CaAs₂Ga₆ (space group Immm) by ML-r²SCAN → CIELAB lightness 79.8